Estimated by a model fitted to DFT

Task: estimate the surrogate r2SCAN+rVV10 result for SnS2(0001) [P-3m1] on a B6As(01-12) [R-3m] substrate.
Answer: ideal work of separation 1.44 J/m^2

Task: estimate the surrogate r2SCAN+rVV10 result for P63/mmc Nb2GaC(0001) on P63/mmc Zr(0001).
Answer: ideal work of separation 4.39 J/m^2

Q: What does surrogate r2SCAN+rVV10 give for Pm-3m NdZn(100) on P-43m Cu3NbSe4(100) (remark: this method failed a lab check: work of separation)?
A: The ideal work of separation is 1.97 J/m^2.

Task: estimate the surrogate r2SCAN+rVV10 result for TiRe(100) [Pm-3m] on an InTe(100) [Fm-3m] substrate.
Answer: ideal work of separation 2.86 J/m^2

Q: What does surrogate r2SCAN+rVV10 give for P4mm BaTiO3(100) on R-3m NaLuS2(10-14)?
A: The ideal work of separation is 1.69 J/m^2.

Task: estimate the surrogate r2SCAN+rVV10 result for PtTe(0001) [R-3m] on a SrTiO3(110) [Pm-3m] substrate (remark: this method failed a lab check: work of separation).
Answer: ideal work of separation 0.38 J/m^2

Q: What does surrogate r2SCAN+rVV10 give for Os(0001)/baddeleyite-structured HfO2(111) (remark: this method failed a lab check: a work of adhesion's change between two substrates)?
A: The ideal work of separation is 1.54 J/m^2.

Task: estimate the surrogate r2SCAN+rVV10 result for P63/mmc NbSe2(0001) on Cmcm NiB(010).
Answer: ideal work of separation 1.28 J/m^2